# Approximate values from a learned model

1. ZnF2(110)–NiAl(110) interface: ML-r²SCAN+rVV10 with HSE06 band edges φ_Bn 1.21 eV
2. LaPO4(010)–W(110) interface: ML-r²SCAN+rVV10 with HSE06 band edges φ_Bn 3.20 eV
3. La2O3(0001)–Pb(111) interface: ML-r²SCAN+rVV10 with HSE06 band edges φ_Bn 2.21 eV
4. MgAl2O4(001)–CuZn(110) interface: ML-r²SCAN+rVV10 with HSE06 band edges φ_Bn 3.49 eV